These calculated values have been blurred a little, so none is exact

Crystal  Space group  Case  Functional  Remark  Result
α-quartz SiO2  -  F on O's site next to P on Si's site  approximate HSE06  the host may rearrange around F_O(0)  binding energy in the neutral charge state 4.51 eV
HfSiO4  I41/amd  La_Hf-V_O complex  approximate HSE06  -  defect-pair binding energy for La_Hf(-1) + v_O(+2) → La_Hf–v_O(+1) 1.45 eV
wurtzite GaN  -  C on Ga's site next to interstitial N  approximate HSE06  -  binding energy for all-neutral constituents 4.1 eV
rutile GeO2  -  Al replacing a Ge atom paired with Ga at a Ge site  approximate HSE06  -  binding energy (positive if they attract) (Al_Ge(0) + Ga_Ge(-1) → Al_Ge–Ga_Ge(-1)) -0.21 eV
beta-Ga2O3  -  nearest-neighbor pair of an extra, interstitial O atom and F replacing an O atom  approximate HSE06  F_O–O_i(0) has rearranged away from the named sites  binding energy (positive if they attract) (between neutral defects) 1.89 eV
HfZrO4  Pc  complex of the F-on-O substitution and O at an interstitial site at nearest-neighbour separation, an ordered alloy  approximate HSE06  the host may rearrange around F_O–O_i(-3)  Fermi-level-dependent binding energy at the conduction band's bottom 1.31 eV
diamond cubic Si  -  nearest-neighbour pair of the Sb-on-Si substitution and Pt substituting for Si  approximate HSE06  -  binding energy for E_F pinned at the conduction band's bottom 0.74 eV
HfO2  Pca21  Y_Hf substitutional defect as a nearest neighbour of a single F atom replacing O  approximate HSE06  -  binding energy (positive if they attract) (between neutral defects) 5.07 eV
cubic ZnTe  -  N on Te's site next to interstitial H  approximate HSE06  -  pair binding energy for a Fermi level at mid-gap 2.48 eV
α-Al2O3  -  nearest-neighbor pair of interstitial hydrogen and titanium in place of one aluminum atom  approximate HSE06  -  neutral-state association energy 2.41 eV
monoclinic ZrO2  P21/c  nearest-neighbor pair of Si in place of one Zr atom and Ga replacing a Zr atom  approximate HSE06  -  binding energy of the complex formed via Ga_Zr(0) + Si_Zr(0) → Ga_Zr–Si_Zr(0) 1.05 eV
4H-SiC  P63mc  Al_Si-Cl_C complex  approximate HSE06  -  E_B (neutral) 3.98 eV
wurtzite AlN  -  vacancy of Al next to a vacancy of N  approximate HSE06  v_Al can rearrange into a lower defect  binding energy of the pair in charge state -1 3.35 eV
anatase TiO2  -  nearest-neighbor pair of a Nb_Ti substitution and a F_O substitution  approximate HSE06  -  binding energy (positive if they attract) (between neutral defects) 0 eV
zinc-blende CdTe  -  Cl atom occupying a Te site paired with a H interstitial  approximate HSE06  -  binding energy for E_F pinned at the valence band's top -0.09 eV
bulk hexagonal BN  -  nearest-neighbor pair of Mg in place of one B atom and B substituting for N  approximate HSE06  -  binding energy of the complex formed via B_N(0) + Mg_B(-1) → B_N–Mg_B(-1) 2.45 eV
InGaZnO4  P2/m  one Ga atom in place of a host Zn atom in the first coordination shell of a vacancy on the In sublattice, an ordered alloy  approximate HSE06  Ga_Zn–v_In(+2) can rearrange into a lower defect; the host may rearrange around Ga_Zn–v_In(+2); a lower state of Ga_Zn–v_In(+2) may be missing; Ga_Zn–v_In can rearrange into a lower defect; the host may rearrange around v_In(0)  binding energy associated with Ga_Zn(+1) + v_In(0) + h⁺ → Ga_Zn–v_In(+2) 0.9 eV
tetragonal SrTiO3  -  single O vacancy next to the O vacancy  approximate HSE06  sensitive to the host's soft mode; the perfect host can distort, which the reference lacks; v_O–v_O(+4) may not be converged  pair binding energy (v_O(+2) + v_O(+2) → v_O–v_O(+4)) 0.12 eV
zinc-blende ZnS  F-43m  first-neighbour pair formed by an interstitial H atom and a vacant S site  approximate HSE06  -  binding energy (positive if they attract) (between neutral defects) 1.52 eV
cubic BAs  F-43m  first-neighbour pair formed by Si substituting for B and As occupying one B site  approximate HSE06  -  binding energy (positive if they attract) (As_B(+1) + Si_B(+1) → As_B–Si_B(+2)) -0.4 eV
α-BeO  -  V_Be defect adjacent to Li substituting for Be  approximate HSE06  Li_Be–v_Be can rearrange into a lower defect  fixed-charge binding energy (q = 0) 0.35 eV
diamond-cubic Ge  -  P_Ge-V_Ge complex  approximate HSE06  -  association energy for P_Ge(+1) + v_Ge(-3) → P_Ge–v_Ge(-2) 1.26 eV
zinc-blende InP  -  Mg at a site normally held by In next to one P atom in place of a host In atom  approximate HSE06  -  binding energy (positive if they attract) (Mg_In(-1) + P_In(+2) → Mg_In–P_In(+1)) 0.68 eV
diamond  -  S_C substitutional defect and the N_C substitutional defect on neighbouring sites  approximate HSE06  N_C–S_C(-1) has rearranged away from the named sites  equilibrium binding energy at the conduction band's bottom 2.98 eV
cubic Sc2O3  Ia-3  Mg on Sc's site next to N on O's site  approximate HSE06  -  fixed-charge binding energy (q = -1) -0.3 eV
tetragonal rutile SnO2  -  substitutional Ta on the Sn site and a single Sn vacancy side by side  approximate HSE06  Ta_Sn–v_Sn(+1) can rearrange into a lower defect; the host may rearrange around Ta_Sn–v_Sn(+1); Ta_Sn–v_Sn can rearrange into a lower defect; v_Sn(0) can rearrange into a lower defect; the host may rearrange around v_Sn(0); v_Sn can rearrange into a lower defect  complex binding energy for total charge +1 1.36 eV
wurtzite ZnO  P63mc  Na on Zn's site next to interstitial Li  approximate HSE06  a level of Na_Zn may be missing  binding energy, neutral complex from neutral partners 2.85 eV
bixbyite In2O3  -  Hf_In substitutional defect immediately neighbouring Ti at a site normally held by In  approximate HSE06  -  charge-neutral pair binding energy -0.83 eV
cubic Y2O3  Ia-3  nearest-neighbor pair of the O vacancy and Si substituting for Y  approximate HSE06  -  binding energy of the neutral pair 1.04 eV
zinc-blende GaAs  -  Be_Ga substitution next to a H interstitial  approximate HSE06  -  complex binding energy with E_F at mid-gap 0.7 eV
zinc-blende GaSb  -  Be in place of one Ga atom paired with a V_Sb vacancy  approximate HSE06  the host may rearrange around Be_Ga–v_Sb(-2); v_Sb(-1) can rearrange into a lower defect; v_Sb can rearrange into a lower defect  Fermi-level-dependent binding energy at the conduction band's bottom -0.44 eV
tungstenite (WS2)  P63/mmc  N_S-Ta_W pair  approximate HSE06  -  binding energy associated with N_S(0) + Ta_W(-1) → N_S–Ta_W(-1) -0.13 eV